These calculated values have been blurred a little, so none is exact

diamond cubic Si [Fd-3m], Sb_Si-Si_i pair / approximate HSE06 / binding energy (positive if they attract) (between neutral defects): 0.12 eV
4H-SiC, P_C substitutional defect and O substituting for C side by side / approximate HSE06 / energy gain upon O_C(0) + P_C(+1) → O_C–P_C(+1): 1.08 eV